Properties predicted by machine learning for materials that may not exist (not calculations)

Q: What does ML-HSE06 give for a Mg-for-Sm substitution in rhombohedral samarium oxyfluoride (remark: further charges may be stable; 4f levels left out)?
A: The (0/-) charge transition level above the VBM is 0.98 eV.

Q: What does ML-r2SCAN with HSE06 band edges give for a Na-for-Sr substitution in Sr2Sn (space group Pnma) (remark: further charges may be stable)?
A: The (0/-) charge transition level above the VBM is 0.00 eV.